These calculated values have been blurred a little, so none is exact

We ran approximate HSE06 on the C_O-Nb_Hf complex in monoclinic HfO2 in P21/c (remark: C_O–Nb_Hf(+5) may not be converged) and found that its +5/+4 level relative to the VBM is 1.91 eV.